Estimated by a model fitted to DFT

InGaZnO$_{4}$ (indium gallium zinc oxide) [P2/m], (La$_\text{Ga}$ + Sc$_\text{Ga}$) complex, long-range-ordered alloy by ML-predicted HSE06 hybrid DFT (remark: shallow levels aren't counted) => transition level above valence band (+2/+1) 0.06 eV
β-Si3N4 [P63/m], Sn on Si's site next to interstitial Be by ML-estimated HSE06 hybrid DFT (remark: shallow levels aren't counted) => transition level above valence band (+2/0) 2.4 eV
ordered Hf$_{0.5}$Zr$_{0.5}$O$_{2}$ [Pc], (Ca$_\text{Hf}$ + Sr$_\text{Zr}$) complex, long-range-ordered alloy by ML-estimated HSE06 hybrid DFT (remark: shallow levels aren't counted) => transition level above valence band (0/-2) 1.29 eV
rock-salt magnesium monoxide, (Al$_\text{Mg}$ + C$_\text{i}$) complex by ML-HSE06 hybrid DFT (remark: shallow levels aren't counted) => transition level above valence band (+5/+3) 1.07 eV
beta-gallia [C2/m], (F$_\text{O}$ + Ni$_\text{i}$) complex by ML-estimated HSE06 hybrid DFT (remark: shallow levels aren't counted) => transition level above valence band (+3/+2) 2.03 eV
2H-tungsten(IV) sulfide [P6$_{3}$/mmc], (Cl$_\text{S}$ + Zr$_\text{W}$) complex by surrogate HSE06 hybrid DFT (remark: shallow levels aren't counted) => transition level above valence band (0/-1) 0.08 eV
argutite (germanium oxide), (Ti$_\text{Ge}$ + v$_\text{Ge}$) complex by ML-HSE06 hybrid DFT (remark: shallow levels aren't counted) => transition level above valence band (-1/-2) 1.72 eV
monoclinic hafnium dioxide [P2$_{1}$/c], (Mn$_\text{i}$ + O$_\text{i}$) complex by estimated HSE06 hybrid DFT (remark: shallow levels aren't counted) => transition level above valence band (-1/-2) 4.1 eV
wurtzite gallium mononitride, (Te$_\text{N}$ + Ga$_\text{i}$) complex by ML-estimated HSE06 hybrid DFT (remark: shallow levels aren't counted) => transition level above valence band (+2/+1) 3.03 eV
4H-carborundum, (Cr$_\text{i}$ + N$_\text{i}$) complex by ML-estimated HSE06 hybrid DFT (remark: shallow levels aren't counted) => transition level above valence band (+2/+1) 0.52 eV
ZnTe [F-43m], C on Zn's site next to Ti on Zn's site by ML-predicted HSE06 hybrid DFT (remark: shallow levels aren't counted) => transition level above valence band (+3/+2) 0.22 eV
zircon-type hafnium(IV) silicate, (B$_\text{Si}$ + Ge$_\text{Hf}$) complex by ML-HSE06 hybrid DFT (remark: shallow levels aren't counted) => transition level above valence band (0/-1) 1.29 eV
diamond cubic elemental silicon [Fd$\bar{3}$m], (S$_\text{Si}$ + Co$_\text{i}$) complex by ML-HSE06 hybrid DFT (remark: shallow levels aren't counted) => transition level above valence band (+1/0) 1.01 eV
rhombohedral lanthanum aluminum oxide [R$\bar{3}$c], (Mo$_\text{Al}$ + Sc$_\text{La}$) complex by estimated HSE06 hybrid DFT (remark: shallow levels aren't counted) => transition level above valence band (+3/+2) 2.38 eV
cubic aluminium arsenide, (S$_\text{As}$ + H$_\text{i}$) complex by ML-predicted HSE06 hybrid DFT (remark: shallow levels aren't counted) => transition level above valence band (+2/0) 0.43 eV
ZrSiO4 [I41/amd], La on Zr's site next to Na on Si's site by ML-estimated HSE06 hybrid DFT (remark: shallow levels aren't counted) => transition level above valence band (0/-1) 1.42 eV
3C-gallium monophosphide, (Na$_\text{Ga}$ + S$_\text{P}$) complex by ML-estimated HSE06 hybrid DFT (remark: shallow levels aren't counted) => transition level above valence band (0/-1) 0.24 eV
α-Al2O3 [R-3c], S on O's site next to a vacancy of Al by estimated HSE06 hybrid DFT (remark: shallow levels aren't counted) => transition level above valence band (+3/+1) 1.96 eV
monoclinic zirconium oxide [P2$_{1}$/c], (Cl$_\text{O}$ + Zr$_\text{O}$) complex by surrogate HSE06 hybrid DFT (remark: shallow levels aren't counted) => transition level above valence band (+1/0) 4.45 eV
hexagonal boron nitride, (Mo$_\text{B}$ + H$_\text{i}$) complex by ML-HSE06 hybrid DFT (remark: shallow levels aren't counted) => transition level above valence band (+2/+1) 1.14 eV
2H-molybdenum(IV) sulfide, (Cu$_\text{Mo}$ + Sr$_\text{Mo}$) complex by estimated HSE06 hybrid DFT (remark: shallow levels aren't counted) => transition level above valence band (-2/-3) 1.25 eV
zinc-blende gallium monoarsenide, (Cu$_\text{Ga}$ + Fe$_\text{i}$) complex by ML-HSE06 hybrid DFT (remark: shallow levels aren't counted) => transition level above valence band (0/-1) 0.36 eV
quartz (silicon(IV) oxide) [P3$_{2}$21], (P$_\text{Si}$ + S$_\text{O}$) complex by ML-predicted HSE06 hybrid DFT (remark: shallow levels aren't counted) => transition level above valence band (+1/-1) 5.55 eV
zinc-blende Si$_{0.5}$Ge$_{0.5}$, (Sb$_\text{Si}$ + Se$_\text{Si}$) complex, long-range-ordered alloy by ML-HSE06 hybrid DFT (remark: shallow levels aren't counted) => transition level above valence band (+1/0) 1.07 eV